All results below come from a machine-learned surrogate that estimates what the named method would give; none is a calculation or measurement. Some random noise has been added.

What does ML-estimated HSE06 give for the pairwise binding energy of an extra Ru atom between lattice sites paired with interstitial Mn at nearest-neighbour distance in SiGe (remark: all defects neutral)? 1.29 eV.
We report the ML-estimated r2SCAN dopant segregation energy (positive if the dopant prefers the semiconductor interior to every interface site) for interstitial Ni sitting between the IrO2 film and the Si(110) surface (remark: an idealized interface) as -1.0 eV.
ML-estimated HSE06 predicts the trapping energy (energy released when the neutral cluster binds one more neutral interstitial) for one Ag atom in an interstitial position trapped by a cluster of four In substituted next to a vacancy in Si (Fd-3m) to be 1.74 eV.
Evaluating the pair binding energy for an interstitial C atom as a nearest neighbour of the F-on-O substitution in cuprite Cu2O (remark: all defects neutral) with ML-estimated HSE06 gives 3.0 eV.
